| formula | space group | functional | estimated band gap [eV] |
|---|---|---|---|
| monoclinic Cl7 Tl3 Zr1 | Cm, no. 8 | ML-r2SCAN+rVV10 | 3.22 |